# Properties predicted by machine learning for possibly hypothetical materials (not first-principles results)

Calculations on beta-Nb3Br8 with ML-r2SCAN+rVV10 (remark: without LO-TO splitting) yield a highest Γ-point phonon frequency of 307 cm⁻¹.

With ML-DFT (r2SCAN), we obtain for Y3GeAs (P4/mbm, No. 127) (remark: without LO-TO splitting) a highest Γ-point phonon frequency of 220 cm⁻¹.

Calculations on BiRe3P2O17 (P21, No. 4) with ML-r2SCANh (remark: without LO-TO splitting) yield a highest Γ-point phonon frequency of 1208 cm⁻¹.

With ML-r2SCANh, we obtain for the niobium indium tin oxide Nb9InSnO24 (P21, No. 4) (remark: without LO-TO splitting) a highest Γ-point phonon frequency of 957 cm⁻¹.

Calculations on SrFeAs2O8 (C2/m, No. 12) with ML-r2SCAN+U (remark: without LO-TO splitting) yield a highest Γ-point phonon frequency of 905 cm⁻¹.

Calculations on the strontium zirconium nitride SrZrN2 (P4/nmm, No. 129) with ML-DFT (r2SCAN) (remark: without LO-TO splitting) yield a highest Γ-point phonon frequency of 746 cm⁻¹.

With ML-DFT (r2SCAN), we obtain for ordered MgSi0.5Ge0.5As2 (I-4, No. 82) (remark: without LO-TO splitting) a highest Γ-point phonon frequency of 373 cm⁻¹.

With ML-r2SCANh, we obtain for ZnMg2CaGeN4 (P-1, No. 2) (remark: without LO-TO splitting) a highest Γ-point phonon frequency of 755 cm⁻¹.

With ML-DFT (r2SCAN), we obtain for the barium manganese titanium oxide Ba2MnTiO5 (Ima2, No. 46) (remark: without LO-TO splitting) a highest Γ-point phonon frequency of 720 cm⁻¹.

With ML-DFT (r2SCAN), we obtain for Sn4BaP7NO25 (C2/c, No. 15) (remark: without LO-TO splitting) a highest Γ-point phonon frequency of 1287 cm⁻¹.

Calculations on the thallium titanium oxide Tl2Ti2O7 (C2/m, No. 12) with ML-r2SCANh (remark: without LO-TO splitting) yield a highest Γ-point phonon frequency of 895 cm⁻¹.

With ML-DFT (r2SCAN), we obtain for Li3BAs2 (P21/c) (remark: without LO-TO splitting) a highest Γ-point phonon frequency of 991 cm⁻¹.

Calculations on Al6Ge2Se15S8 (P21) with ML-r2SCAN+rVV10 (remark: without LO-TO splitting) yield a highest Γ-point phonon frequency of 504 cm⁻¹.

Calculations on Sn3Ca3MoO14P2 (Fmm2, No. 42) with ML-DFT (r2SCAN) (remark: without LO-TO splitting) yield a highest Γ-point phonon frequency of 1099 cm⁻¹.

With ML-r2SCAN+rVV10, we obtain for SrO2H2 (P-3m1, No. 164) (remark: without LO-TO splitting) a highest Γ-point phonon frequency of 3775 cm⁻¹.

Calculations on Mo3Cr3Ti6Sr13O36 (P21, No. 4) with ML-r2SCAN+U (remark: without LO-TO splitting) yield a highest Γ-point phonon frequency of 829 cm⁻¹.